Estimates, from a fitted model

Columns: ML-estimated band gap energy [electron volts]; ML-estimated shear modulus [GPa]; ML-estimated thermal conductivity k [W/(m K)]; ML-estimated melting point [kelvin]
TlSiO2, 3.33, 23.4, 3.87, 1105
AlAs0.99N0.01 [F-43m], 2.10, 42.6, 41.6, 1890
Sr3.84Ca0.16As2O, 1.55, 32.8, 1.18, 1697
Cs2PrAgBr6, 3.85, 8.8, 0.320, 917
Y4Mg3In6Se18, 1.92, 18.9, 1.21, 1298
ClCr2DyO4, 2.72, 60, 3.72, 2223
Pb3P2Se0.3S7.7, 2.25, 14.3, 0.64, 1022
K2NaAlP2, 1.94, 15.7, 1.39, 1081
Mo0.1Ge0.9S2, 2.41, 13.7, 3.28, 1052
Co0.08Ba0.92ErAgSe3, 1.88, 26.5, 0.87, 1491
Hg0.72Cd0.28Se, 0.48, 15.3, 0.98, 1093
Ag3Ge4.6Si0.4P6 [I-43m], 1.00, 38.4, 2.25, 1030
ordered NdAl0.5Ga0.5P2, 1.24, 43.3, 2.39, 1683
Sn2GeSe4, 1.16, 14.7, 0.75, 835
Zn0.95Mg0.05S, 3.65, 31.4, 9.6, 1790
Zr0.02Hf0.98S2, 1.93, 27.2, 6.9, 1799